# Properties predicted by machine learning

| Formula | Space group | Functional | Reflectance (dip in reflectance) [%] |
|---|---|---|---|
| rhombohedral intermetallic Sc₃Pd₄Rh | R3̄m | ML-r2SCAN meta-GGA | 39.1 |
| rhombohedral intermetallic YCoNi₂ | R3̄m | ML-r2SCAN meta-GGA | 54.3 |